According to ML-DFT-r2SCAN, an Ag3Sn contact to ZnSe(110) has an interface energy of 0.67 J/m². At the ML model of a dielectric-dependent hybrid+SOC level, the Ca0.5Sr0.5HfO3/Y0.5Bi0.5Sc0.25In0.75O3 interface (substrate: SrTiO3(001)) (remark: this method failed a lab check) shows a hole barrier from the first layer into the second of -1.40 eV. According to ML-DFT-r2SCAN, a neutral N vacancy (V_N) in YIn2N3 (space group P3m1, trigonal) (N-rich conditions) has a formation energy of 0.57 eV. At the ML-HSE06+SOC level, CdS/GaAs0.625P0.375 on GaAs0.8125Sb0.1875(001) (remark: this method failed a lab check) shows a hole barrier from the first layer into the second of -1.32 eV.